Estimated by a model fitted to DFT

{"formula": "polar orthorhombic HfO2", "case": "first-neighbour pair formed by one Sc atom in place of a host Hf atom and substitutional N on the O site", "xc": "estimated HSE06", "fixed-charge binding energy (q = +2) [eV]": 0.98}